Task: estimate the ML-DFT (r2SCAN) result for LaNi2Zn4 in P42/mnm.
Answer: plasmonic FOM (−Re ε/Im ε) at 633 nm 0.2

Q: What does ML-r²SCAN shifted to the HSE06 gap give for Gd2GeO4(CO3) in P-1?
A: The direct optical absorption onset E_onset at 10 μm⁻¹ is 7.0 eV.

Task: estimate the ML-DFT (r2SCAN) result for Mg10Mn3Zn4Te17 in P3m1.
Answer: ΔE to next CB (same spin) 0.0 eV

Q: What does ML-r²SCAN+rVV10 shifted to the HSE06 gap give for K2PoBr4Cl2 in I4/mmm?
A: The direct optical absorption onset E_onset at 1 μm⁻¹ is 3.6 eV.

Task: estimate the ML-r²SCAN+rVV10 result for LaTlSe2 in R-3m.
Answer: elastic stiffness C11 68 GPa

Q: What does ML-DFT (r2SCAN) give for LuPd2As2 in I4/mmm?
A: The elastic stiffness C33 is 182 GPa.

Q: What does ML-DFT (r2SCAN) give for TiZrZn2 in P4/mmm?
A: The E_coh (SOC) is 3.6 eV/atom.

Q: What does ML-r²SCAN+rVV10 shifted to the HSE06 gap give for NaRbC2Br8 in P-3?
A: The direct optical absorption onset E_onset at 1 μm⁻¹ is 4.8 eV.

Task: estimate the ML-DFT (r2SCAN) result for CoCuP in Pnnm.
Answer: spin polarisation at the Fermi level 13 %

Q: What does ML-r²SCAN, against HSE06's band edges give for Co_Ta in yttrium orthotantalate (YTaO4) in I41/a?
A: The ionization energy of the deepest defect level, measured from the nearer band edge is 1.9 eV.

Q: What does ML-DFT (r2SCAN) give for NbRu2Ir in P4/mmm?
A: The volume is 15 Å³ per atom.

Q: What does ML-r²SCAN+rVV10 give for Ba3Pd4Sb4 in Immm?
A: The R(550 nm) is 35 %.